Estimated by a model fitted to DFT

Pm-3m Ti3AlC (111)/R-3c Ga2O3 (0001) junction | ML-predicted r2SCAN+rVV10 (remark: this method failed a lab check: work of separation) | interfacial work of separation 2.6 J m-2
P42/mnm MoO2 (100)/P63/mmc Sr (10-10) junction | ML-predicted r2SCAN+rVV10 | interfacial work of separation 2.6 J m-2
P6/mmm HfB2 (0001)/I4/mcm Pt3Ge (112) junction | ML-predicted r2SCAN+rVV10 | interfacial work of separation 5.3 J m-2
Au(001) on PbF2(110) (fluorite structure) | ML-predicted r2SCAN+rVV10 (remark: this method failed a lab check: a work of adhesion's change between two substrates) | interfacial work of separation 0.6 J m-2
Pm-3m HoTl (110)/Pnma CaTiO3 (100) junction | ML-predicted r2SCAN+rVV10 (remark: this method failed a lab check: work of separation) | interfacial work of separation 2.1 J m-2
P-3m1 SiTe2 (10-10)/C2/m Nb2Se (100) junction | ML-predicted r2SCAN+rVV10 | interfacial work of separation 1.2 J m-2
Cmcm SrSn (010)/P-6m2 WC (10-11) junction | ML-predicted r2SCAN+rVV10 | interfacial work of separation 1.5 J m-2
Pa-3 PdSb2(110) on Pm-3m HoMg(110) | ML-predicted r2SCAN+rVV10 | interfacial work of separation 2.7 J m-2
Pm-3m YZn (111)/P3121 GaAsO4 (0001) junction | ML-predicted r2SCAN+rVV10 (remark: this method failed a lab check: work of separation) | interfacial work of separation 3.8 J m-2
P213 RhSi (100)/Im-3m Nb (100) junction | ML-predicted r2SCAN+rVV10 | interfacial work of separation 4.2 J m-2
Pnma PrScO3 (100)/Fd-3m ZnGa2O4 (110) junction | ML-predicted r2SCAN+rVV10 | interfacial work of separation 2.7 J m-2
Pnma Ru2Si (001)/Ibam Ti6Ge5 (010) junction | ML-predicted r2SCAN+rVV10 | interfacial work of separation 4.3 J m-2
Pd(001) on TiO2-ended BaTiO3(001) (cubic perovskite structure) | ML-predicted r2SCAN+rVV10 (remark: this method failed a lab check: a work of adhesion's change between two substrates) | interfacial work of separation 1.5 J m-2
Fm-3m PtSn2 (111)/P63mc CdS (10-10) junction | ML-predicted r2SCAN+rVV10 (remark: this method failed a lab check: work of separation) | interfacial work of separation 0.6 J m-2
Pm-3m ZrRu(110) on F-43m SiGe(110) | ML-predicted r2SCAN+rVV10 (remark: this method failed a lab check: work of separation) | interfacial work of separation 3.6 J m-2
Pnma TiSi(210) on Pna21 BeSiN2(010) | ML-predicted r2SCAN+rVV10 (remark: this method failed a lab check: work of separation) | interfacial work of separation 2 J m-2
Fm-3m Rh (100)/C2/m Ni3Sn4 (100) junction | ML-predicted r2SCAN+rVV10 | interfacial work of separation 3.5 J m-2
Fm-3m CaF2 (110)/Fm-3m GeTe (100) junction | ML-predicted r2SCAN+rVV10 | interfacial work of separation 0.3 J m-2
K (110) on top of TiO2 (100) (rutile type) | ML-predicted r2SCAN+rVV10 (remark: this method failed a lab check: a work of adhesion's change between two substrates) | interfacial work of separation 1.1 J m-2
I-4 Ni3P (100)/P21/c NdSe2 (100) junction | ML-predicted r2SCAN+rVV10 (remark: this method failed a lab check: work of separation) | interfacial work of separation 1.9 J m-2
Pm-3m MgPd (110)/R-3m Bi4Te3 (10-14) junction | ML-predicted r2SCAN+rVV10 (remark: this method failed a lab check: work of separation) | interfacial work of separation 1.4 J m-2
Pnma Sr3GeO (100)/P-4m2 AlInAs2 (100) [zincblende (110)] junction | ML-predicted r2SCAN+rVV10 | interfacial work of separation 1.3 J m-2
P63/mmc Tl (10-10)/Im-3m W (110) junction | ML-predicted r2SCAN+rVV10 | interfacial work of separation 2.2 J m-2
P63/mmc Ti (0001)/Cmcm CaPtO3 (110) junction | ML-predicted r2SCAN+rVV10 (remark: this method failed a lab check: work of separation) | interfacial work of separation 8.1 J m-2
P4/nmm HfSiS (001)/P63mc AlN (11-20) junction | ML-predicted r2SCAN+rVV10 (remark: this method failed a lab check: work of separation) | interfacial work of separation 0.4 J m-2
Pmmn Cu3Ge(001) on I4/mcm Hf2Si(211) | ML-predicted r2SCAN+rVV10 | interfacial work of separation 3.3 J m-2
Im-3m V (100)/Cmcm ZrSi (010) junction | ML-predicted r2SCAN+rVV10 | interfacial work of separation 3.6 J m-2
Pm-3m MgAg (100)/R-3m CuInO2 (01-12) junction | ML-predicted r2SCAN+rVV10 (remark: this method failed a lab check: work of separation) | interfacial work of separation 1.6 J m-2
P-421c Pd4Se (110)/P-4m2 Si3Ge (110) [diamond structure (100)] junction | ML-predicted r2SCAN+rVV10 (remark: this method failed a lab check: work of separation) | interfacial work of separation 3.8 J m-2
I4/m Nb21S8 (100)/Pm-3m Ni3Si (100) junction | ML-predicted r2SCAN+rVV10 | interfacial work of separation 4.2 J m-2
Pnma TiB (101)/R-3m LaCuO2 (01-12) junction | ML-predicted r2SCAN+rVV10 (remark: this method failed a lab check: work of separation) | interfacial work of separation 2.4 J m-2
P63/mmc Cr2AlC (0001)/R-3 ZnTiO3 (10-14) junction | ML-predicted r2SCAN+rVV10 (remark: this method failed a lab check: work of separation) | interfacial work of separation 2.4 J m-2